Estimated by a model fitted to DFT

hexagonal Pt₂Si₃(0001)/cuprite Cu₂O(111) by ML-predicted r2SCAN+rVV10 (remark: this method failed a lab check: work of separation) -> work of separation 1.99 J/m²
rhombohedral KHoS₂(0001)/tetragonal BiOI(001) by ML-predicted r2SCAN+rVV10 -> work of separation 0.24 J/m²
rhombohedral SnSb₂Te₄(0001)/cubic Rb₂TeCl₆(100) by ML-predicted r2SCAN+rVV10 -> work of separation 0.16 J/m²
β-CdUO₄(010)/monoclinic SrSiO₃(11-1) by ML-predicted r2SCAN+rVV10 -> work of separation 0.94 J/m²
hexagonal MoSe₂(0001)/monoclinic Al₂O₃(100) by ML-predicted r2SCAN+rVV10 -> work of separation 0.39 J/m²
rhombohedral IrF₃(10-14)/SnSe(111) (Cmcm) by ML-predicted r2SCAN+rVV10 -> work of separation 2.27 J/m²
L12 ThRh₃(110)/cubic BeS(110) by ML-predicted r2SCAN+rVV10 (remark: this method failed a lab check: work of separation) -> work of separation 1.82 J/m²
Pnnm CuSe2(010) on Cmc21 Bi2SiO5(100) by ML-predicted r2SCAN+rVV10 (remark: this method failed a lab check: work of separation) -> work of separation 0.38 J/m²
tetragonal AgIn₅Se₈(001)/orthorhombic SrHfO₃(010) by ML-predicted r2SCAN+rVV10 -> work of separation 0.68 J/m²
orthorhombic NiSi(001)/hexagonal Mg(10-10) by ML-predicted r2SCAN+rVV10 -> work of separation 2.35 J/m²
cubic Fe(100)/cubic LaPt₂(111) by ML-predicted r2SCAN+rVV10 -> work of separation 2.8 J/m²
P4/nmm SnO(001) on I4/mcm Ba3SiO5(110) by ML-predicted r2SCAN+rVV10 -> work of separation 0.53 J/m²
I4/mcm Mo5Ge3(100) on Pca21 HfO2(100) by ML-predicted r2SCAN+rVV10 (remark: this method failed a lab check: work of separation) -> work of separation 1.57 J/m²
P63/mmc VP(10-10) on Pm-3m Ca3PN(110) by ML-predicted r2SCAN+rVV10 (remark: this method failed a lab check: work of separation) -> work of separation 0.93 J/m²
V(110) on Y2SiO5(001) (X2 oxyorthosilicate structure) by ML-predicted r2SCAN+rVV10 (remark: this method failed a lab check: a work of adhesion's change between two substrates) -> work of separation 1.54 J/m²
fcc Rh(100)/orthorhombic LaOS(201) by ML-predicted r2SCAN+rVV10 (remark: this method failed a lab check: work of separation) -> work of separation 2.01 J/m²
tetragonal CuAl₂(211)/α2-Ti₃Al(0001) by ML-predicted r2SCAN+rVV10 -> work of separation 3.61 J/m²
P6422 TaSi2(10-10) on P4/nmm HfSiS(001) by ML-predicted r2SCAN+rVV10 -> work of separation 1.47 J/m²
cubic BAs(111)A/trigonal TiS₂(0001) by ML-predicted r2SCAN+rVV10 -> work of separation 1.67 J/m²
rhombohedral BaSnF₆(10-10)/rhombohedral IrF₃(10-14) by ML-predicted r2SCAN+rVV10 -> work of separation 1.09 J/m²
rhombohedral InF₃(01-12)/orthorhombic BaSiN₂(010) by ML-predicted r2SCAN+rVV10 -> work of separation 0.77 J/m²
Fm-3m TiC(100) on Pm-3m TiRu(111) by ML-predicted r2SCAN+rVV10 -> work of separation 3.49 J/m²
P4/mmm Ba2Nb5O9(001) on Fm-3m Al(111) by ML-predicted r2SCAN+rVV10 -> work of separation 1.13 J/m²
Sr(001) on BaWO4(001) (scheelite structure) by ML-predicted r2SCAN+rVV10 (remark: this method failed a lab check: a work of adhesion's change between two substrates) -> work of separation 0.79 J/m²